LaScO$_{3}$ (010) with a Sr (111) overlayer by ML-r2SCAN+rVV10 (remark: this method failed a lab check) -> work of separation 1.9 J/m²
CuAlO$_{2}$ (01−12) with a Pb (001) overlayer by ML-r2SCAN+rVV10 (remark: this method failed a lab check) -> work of separation 0.5 J/m²